Learned estimates of DFT results for known or invented materials (not first-principles results)

Td-MoTe2/MoSSe monolayer (Se side down) contact; ML-r²SCAN+rVV10 with HSE06 band edges (remark: this method failed a lab check); Schottky barrier to the conduction band 1.1 eV
IrO2(110)/BiOI monolayer contact; ML-r²SCAN+rVV10 with HSE06 band edges (remark: this method failed a lab check); Schottky barrier to the conduction band 0.0 eV
monolayer ZrNCl on Pd(100); ML-r²SCAN+rVV10 with HSE06 band edges (remark: this method failed a lab check); Schottky barrier to the conduction band 0.2 eV
Ru(10-10)/MoSSe monolayer (S side down) contact; ML-r²SCAN+rVV10 with HSE06 band edges (remark: this method failed a lab check); Schottky barrier to the conduction band 0.7 eV
PtTe/WSi2N4 monolayer contact; ML-r²SCAN+rVV10 with HSE06 band edges (remark: this method failed a lab check); Schottky barrier to the conduction band 1.7 eV
monolayer WSSe (Se side down) on Tl(0001); ML-r²SCAN+rVV10 with HSE06 band edges (remark: this method failed a lab check); Schottky barrier to the conduction band 0.5 eV
Nb(110)/α-In2Se3 monolayer (octahedral In down) contact; ML-r²SCAN+rVV10 with HSE06 band edges (remark: this method failed a lab check); Schottky barrier to the conduction band 0.4 eV
monolayer GeS on NbC(100); ML-r²SCAN+rVV10 with HSE06 band edges (remark: this method failed a lab check); Schottky barrier to the conduction band 0.6 eV
PdBi2/InSe monolayer contact; ML-r²SCAN+rVV10 with HSE06 band edges (remark: this method failed a lab check); Schottky barrier to the conduction band 0.1 eV
Zn(10-10)/MoSe2 monolayer contact; ML-r²SCAN+rVV10 with HSE06 band edges (remark: this method failed a lab check); Schottky barrier to the conduction band 0.7 eV
Sb(01-12)/Bi2Se3 monolayer contact; ML-r²SCAN+rVV10 with HSE06 band edges (remark: this method failed a lab check); Schottky barrier to the conduction band -0.7 eV
monolayer BiOBr on Cu3Au(111); ML-r²SCAN+rVV10 with HSE06 band edges (remark: this method failed a lab check); Schottky barrier to the conduction band -0.3 eV
monolayer TiS3 on NiSi2(110); ML-r²SCAN+rVV10 with HSE06 band edges (remark: this method failed a lab check); Schottky barrier to the conduction band 0.2 eV
monolayer Sb2Te3 on Pd(100); ML-r²SCAN+rVV10 with HSE06 band edges (remark: this method failed a lab check); Schottky barrier to the conduction band 0.0 eV
monolayer PtS2 on Mg(0001); ML-r²SCAN+rVV10 with HSE06 band edges (remark: this method failed a lab check); Schottky barrier to the conduction band 1.2 eV
NiSi2(111)/MoSe2 monolayer contact; ML-r²SCAN+rVV10 with HSE06 band edges (remark: this method failed a lab check); Schottky barrier to the conduction band 0.7 eV
monolayer α-In2Se3 (tetrahedral In down) on Ru(0001); ML-r²SCAN+rVV10 with HSE06 band edges (remark: this method failed a lab check); Schottky barrier to the conduction band 0.1 eV
VN(100)/SnS monolayer contact; ML-r²SCAN+rVV10 with HSE06 band edges (remark: this method failed a lab check); Schottky barrier to the conduction band 0.6 eV
Td-WTe2/HfSe2 monolayer contact; ML-r²SCAN+rVV10 with HSE06 band edges (remark: this method failed a lab check); Schottky barrier to the conduction band 0.2 eV
Ga(010)/PdS2 monolayer contact; ML-r²SCAN+rVV10 with HSE06 band edges (remark: this method failed a lab check); Schottky barrier to the conduction band 0.6 eV
monolayer MoSi2N4 on Re(10-10); ML-r²SCAN+rVV10 with HSE06 band edges (remark: this method failed a lab check); Schottky barrier to the conduction band 0.2 eV
monolayer MoTe2 on PtTe2; ML-r²SCAN+rVV10 with HSE06 band edges (remark: this method failed a lab check); Schottky barrier to the conduction band 0.6 eV
MoSi2(110)/TiS3 monolayer contact; ML-r²SCAN+rVV10 with HSE06 band edges (remark: this method failed a lab check); Schottky barrier to the conduction band 0.2 eV
Cr(100)/GaTe monolayer contact; ML-r²SCAN+rVV10 with HSE06 band edges (remark: this method failed a lab check); Schottky barrier to the conduction band 1.0 eV